cubic AuBiF6 (space group Fm-3m) was studied in ML-r2SCAN, where its E_coh per atom equals 3.1 eV/atom.
trigonal Hf6Tl2CN (space group P-3m1) was studied in ML-r2SCAN, where its E_coh per atom equals 6.1 eV/atom.
orthorhombic KBa2BiO5 (space group Immm) was studied in ML-r2SCAN, where its E_coh per atom equals 4.4 eV/atom.
Within ML-r2SCAN, hexagonal TiPtAl (space group P-62c) is found to have an E_coh per atom of 5.7 eV/atom.
Within ML-r2SCAN, ScGaHfO5 (space group P21/m) is found to have an E_coh per atom of 6.7 eV/atom.
Within ML-r2SCAN, orthorhombic Zr3NbB4 (space group Amm2) is found to have an E_coh per atom of 6.8 eV/atom.
Hf7B8N3 (space group P-3m1) was studied in ML-r2SCAN, where its E_coh per atom equals 7.4 eV/atom.
Sr3La3Fe4Cu8 (space group P-3m1) was studied in ML-r2SCAN, where its E_coh per atom equals 3.7 eV/atom.
K9Hg5TlTe5 (space group P42/m) was studied in ML-r2SCAN+rVV10, where its E_coh per atom equals 2.2 eV/atom.
monoclinic MoTeCl3O2F3 (space group Cm) was studied in ML-r2SCAN+rVV10, where its E_coh per atom equals 3.8 eV/atom.
Within ML-r2SCAN+rVV10, triclinic Cd3YN (space group P-1) is found to have an E_coh per atom of 3.2 eV/atom.
trigonal Zr2Mn2Hg2Te5 (space group P-31m) was studied in ML-r2SCAN+rVV10, where its E_coh per atom equals 3.6 eV/atom.